{"compound": "Sr2Ca3Zn2Hg3Sb5I5", "space_group": "Cm", "method": "ML-HSE06", "predicted bandgap energy [eV]": 0.78}
{"compound": "rhombohedral CsCa2TaSb3Rh", "space_group": "R3m", "method": "ML-HSE06", "predicted bandgap energy [eV]": 0.47}
{"compound": "tetragonal Mg2RuNiC", "space_group": "P4/mmm", "method": "ML-HSE06", "predicted bandgap energy [eV]": 0.00}
{"compound": "rhombohedral In13N2", "space_group": "R-3m", "method": "ML-HSE06", "predicted bandgap energy [eV]": 0.00}
{"compound": "tetragonal La3N4H3", "space_group": "P4/nmm", "method": "ML-HSE06", "predicted bandgap energy [eV]": 1.64}
{"compound": "tetragonal NaHo3Se5", "space_group": "P-4m2", "method": "ML-HSE06", "remark": "4f levels left out", "predicted bandgap energy [eV]": 1.52}
{"compound": "monoclinic CuSc2Nb2O11", "space_group": "C2", "method": "ML-HSE06", "predicted bandgap energy [eV]": 1.88}
{"compound": "K5Li3Al6TiF30", "space_group": "Cm", "method": "ML-HSE06", "predicted bandgap energy [eV]": 6.75}
{"compound": "In2NbO3", "space_group": "P6/mmm", "method": "ML-HSE06", "predicted bandgap energy [eV]": 0.00}
{"compound": "rhombohedral PtRuBi8F24", "space_group": "R3m", "method": "ML-G0W0 with spin-orbit coupling", "predicted bandgap energy [eV]": 3.20}
{"compound": "orthorhombic CdInAsO4", "space_group": "Imma", "method": "ML-GW (G₀W₀@r2SCAN)", "predicted bandgap energy [eV]": 3.41}
{"compound": "orthorhombic Mg3SbS4", "space_group": "Pmn2_1", "method": "ML-HSE06+D3", "predicted bandgap energy [eV]": 0.53}
{"compound": "rhombohedral CaY2O4", "space_group": "R3m", "method": "ML-HSEsol", "predicted bandgap energy [eV]": 5.26}
{"compound": "monoclinic CaLu2Po4", "space_group": "P2/m", "method": "ML-HSE06", "predicted bandgap energy [eV]": 1.01}
{"compound": "monoclinic HgTi8Sn15O32", "space_group": "Cm", "method": "ML-HSE06", "predicted bandgap energy [eV]": 1.76}
{"compound": "orthorhombic Y2Ag2SnSi", "space_group": "Cmmm", "method": "ML-HSE06", "predicted bandgap energy [eV]": 0.00}